Estimates for ideal, clean interfaces

| Crystal | Theory | Remark | Work of separation [J/m²] |
|---|---|---|---|
| Ru2B3(10-12) with a ScAl3(100) overlayer | ML-predicted r2SCAN+rVV10 | - | 4.03 |
| CaMg2Bi2(0001) with a SrHfO3(010) overlayer | ML-predicted r2SCAN+rVV10 | - | 1.23 |
| AlSb(110) with a ZnGa2O4(100) overlayer | ML-predicted r2SCAN+rVV10 | - | 1.59 |
| LaNi2(110) with a RuO2(110) overlayer | ML-predicted r2SCAN+rVV10 | - | 3.55 |
| Bi12GeO20(100) with a Zr(10-10) overlayer | ML-predicted r2SCAN+rVV10 | this method failed a lab check: work of separation | 4.34 |
| MgSiAs2(001) with a Pb(111) overlayer | ML-predicted r2SCAN+rVV10 | this method failed a lab check: work of separation | 0.92 |
| CuPd(110) in contact with WO3(−101) (monoclinic tungsten trioxide type) | ML-predicted r2SCAN+rVV10 | this method failed a lab check: a work of adhesion's change between two substrates | 0.7 |
| MnPt(001) with a FeB(110) overlayer | ML-predicted r2SCAN+rVV10 | - | 4.17 |